Machine-learning estimates for real and hypothetical materials (not calculations):

At the ML-r²SCAN with HSE06 band edges level, the interface between LaPt2 and Ge(110) (remark: this method failed a lab check) shows a φ_Bn of 0.57 eV. At the ML-r²SCAN with HSE06 band edges level, Nb3Sb on AlSb(001) (remark: this method failed a lab check) shows a φ_Bn of 1.05 eV. At the ML-r²SCAN with HSE06 band edges level, the interface between YPt3 and ZnO(000-1) (remark: this method failed a lab check) shows a φ_Bn of 0.05 eV. At the ML-r²SCAN with HSE06 band edges level, RhTe on CdZnTe2(110) (remark: this method failed a lab check) shows a φ_Bn of 0.91 eV.